Estimates, from a fitted model

For each compound: ML-estimated bulk modulus [GPa]; ML-estimated thermal conductivity k [W m⁻¹ K⁻¹]
LiFeI3 17.2 0.94
MoPt2O5 (molybdenum platinum oxide) 122 16.0
KSiPO4 41.8 2.31
Au0.07Ni0.93Te2 (gold nickel telluride) 55 16.7
TlAlO3 (thallium aluminum oxide) 202 5.9
ScO2GeN (#63) 136 7.8
CsSi3 (cesium silicide) 25.6 2.86
LaGa2P3 (lanthanum gallium phosphide) 77 3.20